# Estimates from a network trained on simulations for possibly hypothetical materials (not simulated directly)

When a vanadium antisite on the Mg site in Mg1 O6 V2 in C2/m, No. 12 is calculated with ML-DFT-HSE06 (remark: further charges may be stable), the trap level E_t − E_v (+/0) is 3.04 eV.
When a (010)-oriented surface of Ba2 La1 S5 Si1 in Cmc2₁, No. 36 is calculated with ML-r2SCAN+rVV10, the workfunction is 3.75 eV.
We ran ML-DFT-r2SCAN on johachidolite (CaAlB₃O₇) (remark: without LO-TO splitting) and found that its top zone-centre optical mode is 1248 cm⁻¹.
When a neutral W vacancy in W2RuTe2 in P4/mbm (W-rich) is calculated with ML-DFT-r2SCAN, the defect formation enthalpy ΔH_f is 1.06 eV.
We ran ML-DFT-r2SCAN on Mn3 Ni1 O8 in R3̄m, No. 166 and found that its average linear thermal expansion coefficient at 300 K is 7.0 ppm/°C.
When a-Ca₀.₈Si₀.₂O₁.₂ on an indium phosphide substrate is calculated with ML-r2SCAN with hybrid band edges (remark: a learned potential made the glass; this method failed a lab check), the barrier height for electrons going from InP to Ca₀.₈Si₀.₂O₁.₂ is 2.55 eV.
We ran ML-r2SCAN+U on Ac1 La3 O14 Ti4 in R3̄m, No. 166 and found that its electron effective mass m* is 1.65 m_e.
When Ba1 Ca2 Pd2 in P4/mbm, No. 127 is calculated with ML-DFT-r2SCAN, the unscreened plasma frequency is 2.10 eV.
When an O self-interstitial in Ca1 O5 Te2 in P2₁/c, No. 14 (under the most favorable growth conditions for the defect) is calculated with ML-r2SCAN with HSE06 band edges (remark: further charges may be stable), the midgap formation energy is 1.21 eV.
When Al2 Ge4 Sr3 Zn2 in Pm3̄, No. 200 is calculated with ML-DFT-r2SCAN, the unscreened plasma frequency is 1.11 eV.
When cubic barium selenide (100) on rhombohedral sodium yttrium sulfide (101̄4) is calculated with ML-r2SCAN+rVV10 with HSE06 band edges, the barrier height for holes going from BaSe to NaYS₂ is 0.49 eV.
When amorphous Hf₃₉Ag₂₉Sb₃₂ (at.%) is calculated with ML-r2SCAN+rVV10 (remark: a learned potential made the glass), the E_form is -0.16 eV per atom.
When the molybdenum (100)–monolayer zirconium disulfide interface is calculated with ML-r2SCAN+rVV10 with HSE06 band edges (remark: this method failed a lab check), the Schottky barrier to the conduction band is 0.57 eV.
When Ta and Y on each other's sites in Y2TaSbO8 in P2/m (charge: 0) is calculated with ML-DFT-r2SCAN, the close anti-site pair energy is 1.54 eV.
When As1 Cl1 O1 in P2₁2₁2₁, No. 19 is calculated with ML-DFT-r2SCAN, the ion-clamped dielectric constant is 3.50.
We ran ML-r2SCAN with HSE06 band edges on a H interstitial defect in Ba3 Nb2 O18 P4 in P1̄, No. 2 (remark: further charges may be stable) and found that its trap level E_t − E_v (+/0) is 3.51 eV.
We ran ML-r2SCAN+U on Cr1 Cu1 Nb1 O6 in P4₂nm, No. 102 and found that its bulk modulus B_0 is 214 GPa.
We ran ML-DFT-r2SCAN on Cl1 H5 Sr3 in Cmcm, No. 63 and found that its effective mass of holes is 0.77 m_e.
We ran ML-r2SCAN+rVV10 with HSE06 band edges on P-43m Cu3TaSe4(110) on P63/mmc InGaO3(11-20) and found that its barrier height for holes going from Cu₃TaSe₄ to InGaO₃ is 2.12 eV.
When cubic xenon (100) on top of rhombohedral RbTmO₂ (0001) is calculated with ML-r2SCAN+rVV10 (remark: this method failed a lab check), the work of separation is 0.12 J/m^2.
When Au9 Ca7 In2 Mg2 Zn2 in P1, No. 1 is calculated with ML-DFT-PBEsol, the shear modulus G is 20.3 GPa.
When a (001)-oriented surface of Co3 Si5 in P4̄n2, No. 118 is calculated with ML-DFT-r2SCAN, the surface formation energy is 1.95 J/m^2.
When Cl incorporated on the S sublattice in Cu2 S3 Ti1 in C2/m, No. 12 is calculated with ML-r2SCAN with HSE06 band edges (remark: further charges may be stable), the trap level E_t − E_v (+/0) is 0.88 eV.
We ran ML-DFT-r2SCAN on tin in tantalum at 450 K and found that its segregation free energy at grain boundaries (ΔF_seg) is -0.46 eV.